# ML estimates for materials that may not exist

Hf3Pt2CuInSn2 (space group P3m1, No. 156), (11-20) facet; ML-r2SCAN; surface formation energy: 1.96 J m⁻²